Estimates, from a fitted model

# ML-estimated forbidden gap [electron volts]; ML-estimated Young's modulus [GPa]; ML-estimated microhardness [HV]; ML-estimated shear modulus G [GPa]; ML-estimated melting point T_m [K]
Na5Gd3Mn3O13 = 2.2 140 576 58 1661
Li0.315Cu0.105Sb2Se3 = 0.9 40 100 16.1 846
Cs3PS4 = 3.7 16 90 6.2 997
Cs3VSe4 = 1.9 16 90 6.0 1031
Bi2Zr2S7 (bismuth zirconium sulfide) = 1.3 53 190 21.8 1332
Ag0.0168Cu0.4032Sb2Se3 = 0.9 40 130 15.7 787
YSc(SbO4)2 = 4.2 190 800 72 1950
MgRuPb2O6 (magnesium ruthenium lead oxide) = 0.76 150 690 57 1419
VRe(SeO4)2 = 2.1 63 450 26.3 877
CaGdZn2O6 (calcium gadolinium zinc oxide) = 3.6 140 635 55 1600
RbTbTe3Be = 1.9 35 180 14.3 1393
In0.08Ga0.92N (indium gallium nitride) = 3.0 260 1500 107 2070
Sr1.25Ca3.75Si2N6 = 3.3 130 900 53 1788
Li2Yb5Bi3O13 (lithium ytterbium bismuth oxide) = 3.4 120 657 47.7 1801
Fe0.2Co0.8F2 = 4.9 90 360 36.2 1272
EuFe2BiO6 (europium iron bismuth oxide) = 1.9 170 765 64 1541
La0.78Y0.22H3 (lanthanum yttrium hydride) = 2.1 110 490 43.4 1301
Co1.84Cd0.16TeO6 = 2.0 190 1000 74 1394
Os4C13S2As12 = 2.3 42 503 16.8 929
LuAgS2 = 2.6 65 190 24.5 1520
AlZnAgS3 (aluminum zinc silver sulfide) = 3.2 69 260 25.5 1374
BaGa2O4 (barium gallium oxide) = 5.0 100 605 37.4 1849
HfNF = 3.3 240 1200 92 2222
BaSrGeSe4 = 2.5 40 200 15.9 1370